Machine-learning estimates, not calculations

With ML-DFT-r2SCAN, we obtain for migration of the Ta_La–Vac_La pair in hexagonal lanthanum oxide in P-3m1 (q = -1) a migration barrier of 2.42 eV. With surrogate DFT-r2SCAN, we obtain for migration of the Cd_Si–Vac_Si pair in fluorite-type nickel disilicide in Fm-3m a migration barrier of 1.86 eV. With ML-predicted DFT-r2SCAN, we obtain for Bi migration by the vacancy mechanism in SiC in P63mc (4H, on C's site, paired with a vacancy of C, charge -1) a migration barrier of 5.08 eV. Calculations on migration of the C_O–Vac_O pair in θ-alumina in C2/m (q = +2) with surrogate DFT-r2SCAN yield a migration barrier of 2.83 eV. Calculations on interstitial S (S_i) diffusion in zinc-blende cadmium telluride in F-43m (q = -2) with surrogate DFT-HSE06 yield a migration barrier of 1.09 eV. With surrogate DFT-r2SCAN, we obtain for interstitial Hf (Hf_i) diffusion in tetragonal zirconia in P42/nmc (q = +4) a migration barrier of 2.56 eV. With ML-predicted DFT-r2SCAN, we obtain for Ge migration by the interstitial mechanism in SiO2 in P3221 (α-quartz, charge -2) a migration barrier of 0.93 eV. With estimated DFT-r2SCAN, we obtain for migration of the O_C–Vac_C pair in diamond-cubic carbon in Fd-3m (q = 0) a migration barrier of 6.32 eV. Calculations on interstitial Cr (Cr_i) diffusion in bulk 2H-tungsten diselenide in P63/mmc (q = 0) with estimated DFT-r2SCAN yield a migration barrier of 0.98 eV. With ML-predicted DFT-HSE06, we obtain for Co migration by the interstitial mechanism in HfO2 in P21/c (monoclinic, charge +3) a migration barrier of 3.78 eV. With ML-estimated DFT-HSE06, we obtain for migration of the Cl_As–Vac_As pair in zinc-blende aluminum arsenide in F-43m (q = +1) a migration barrier of 2.61 eV.